Y2Cu8InSn (space group P-4m2, no. 115) was studied in ML-r2SCAN meta-GGA (remark: probably metallic, and in good metals electrons carry most of the heat), where its κL,min equals 0.796 W/(m·K).
CrFe3Ga12 (space group P4/mmm) was studied in ML-r2SCAN meta-GGA, where its ρλ along the worst axis equals 41.2 ×10⁻¹⁶ Ω m².
Nb(110) on YSi(010) (CrB structure) was studied in ML-r2SCAN+rVV10 (remark: this method failed a lab check), where its contact angle equals 85 °.
Pm-3m FeCo(110) on P-3m1 SnSe2(0001) was studied in ML-r2SCAN+rVV10, where its interfacial dipole shift equals -0.46 eV.